Learned estimates of DFT results for materials that may not exist (not first-principles results)

## 1L WSi$_{2}$N$_{4}$ in contact with Ag(111)
ML-r²SCAN+rVV10 with HSE06 band edges results
remark: this method failed a lab check
electron Schottky barrier: 0.67 eV

## Ag2MoO5 (P-1)
ML-r2SCAN meta-GGA results
remark: without LO-TO splitting
maximum zone-center phonon frequency (no LO-TO splitting): 887 1/cm

## NdCd$_{7}$Ni$_{7}$P$_{15}$ (Cmcm)
ML-r2SCAN meta-GGA results
B$_{0}$: 106 GPa

## orthorhombic TiGe$_{2}$(111)/cubic SrS(100) contact
ML-r²SCAN+rVV10 with HSE06 band edges results
remark: this method failed a lab check
electron Schottky barrier: 1.58 eV

## Mo host with Ti solute at T = 500 K
ML-r2SCAN meta-GGA results
grain boundary segregation free energy: -0.12 eV

## BePd on AlGaSb2(001)
ML-r2SCAN meta-GGA results
interface energy per unit area: 0.48 J/m^2

## ZnFeOCl$_{3}$ (P2$_{1}$/m)
ML-r²SCAN+U results
G: 9.8 GPa

## 1L MoTe$_{2}$ in contact with 1T-TaS$_{2}$
ML-r²SCAN+rVV10 with HSE06 band edges results
remark: this method failed a lab check
electron Schottky barrier: 1.16 eV